P63/mmc BN(0001) on R-3m LaCuO2(01-12); ML-r²SCAN+rVV10 (remark: this method failed a lab check); interfacial work of separation: 0.41 J/m2